# Predictions of a model fitted to DFT for materials that may not exist

Ca₃GaF₆ (Fmmm) by ML-r2SCAN -> splitting between the lowest and second-lowest conduction bands 0.69 eV